Ba3Lu2O12Os2Rb (No. 7)
functional: ML-r2SCAN meta-GGA
Curie Weiss temperature: -103 K

Ba7CuO48Ru16 (No. 39)
functional: ML-r²SCAN+U
elastic constant (C12): 63 GPa

Ba2FeIr3 (No. 166)
functional: ML-r2SCAN meta-GGA
states at Fermi level: 0.74 per eV per atom

Au2InMg2SbY3 (No. 13)
functional: ML-r2SCAN meta-GGA
absorption of a small sphere in water (700 to 1350 nm): 6.07 μm²/μm³

LaCr6Ge6 (Amm2)
functional: ML-r2SCAN meta-GGA
hydrostatic bulk modulus: 81 GPa

B4ScSn4 (No. 86)
functional: ML-r2SCAN meta-GGA
states at Fermi level with spin-orbit coupling: 0.243 per eV per atom

Cs2KOsO6 (P-1), (110) surface, from the bulk band edges
functional: ML-r2SCAN meta-GGA
electron affinity: 2.60 eV

AuI2O2Tl5 (No. 55)
functional: ML-r²SCAN+SOC
r2SCAN gap with the coupling: 1.29 eV